| crystal | symmetry | case | theory | remark | (+1/0) donor level below the conduction band [eV] |
|---|---|---|---|---|---|
| Ta2TeO8 | C2/m | O_i center | ML-r²SCAN with HSE06 band edges | further charges may be stable | 2.47 |
| Be2Ge2As3P | C2 | Se_P center | ML-r²SCAN with HSE06 band edges | further charges may be stable | 0.10 |
| BeGeN2 | Pna21 | C_N center | ML-HSE06 hybrid DFT | further charges may be stable | 4.81 |
| Li2SiOS2 | Cmc21 | Cl_Si center | ML-HSE06 hybrid DFT | further charges may be stable | 3.34 |
| SnS2 | P63mc | C_S center | ML-r²SCAN+rVV10 with HSE06 band edges | further charges may be stable | 0.87 |
| WMn2S4 | I-42m | H_i center | ML-HSE06 hybrid DFT | further charges may be stable | 0.93 |
| Zn2Ge2AsP3 | C2 | Ba on Zn's site | ML-HSE06 hybrid DFT | further charges may be stable | 1.55 |
| MnGe2Te4P2O18 | P21/c | As_Ge center | ML-DD-RSH-CAM | further charges may be stable | 1.33 |
| SrTi2O10As2 | P21/c | H_i center | ML-HSE06 hybrid DFT | further charges may be stable | 1.06 |
| Mg3SeO2 | Fdd2 | F on Se's site | ML-DD-RSH-CAM | further charges may be stable | 0.74 |
| Zn3MgS4 | I-42m | Cr_Mg center | ML-r²SCAN with HSE06 band edges | further charges may be stable | 2.41 |
| Al2CuAgO4 | P-6m2 | Li_i center | ML-HSE06 hybrid DFT | further charges may be stable | 0.05 |
| Ca2SiSe4 | Pnma | Br_Se center | ML-HSE06 hybrid DFT | further charges may be stable | 1.08 |
| Ca6Sb2AsP | P21/c | Fe_Ca center | ML-r²SCAN+rVV10 with HSE06 band edges | further charges may be stable | 1.16 |
| Ni3HfO5 | Cmcm | Cl on O's site | ML-HSE06 hybrid DFT | further charges may be stable | 0.87 |
| AgCd2AlSe4 | P-3m1 | Si on Al's site | ML-r²SCAN with HSE06 band edges | further charges may be stable | 0.00 |